{"formula": "Al2AsSe4", "sg": "P4/nnc", "case": "O on As's site", "xc": "ML-r²SCAN+rVV10 with HSE06 band edges", "remark": "further charges may be stable", "transition level ε(+/0) measured from the VBM [eV]": 0.53}
{"formula": "Y2Al7Zn3In8As", "sg": "Pc", "xc": "ML-DFT (r2SCAN)", "heat of formation [eV/atom]": -0.17}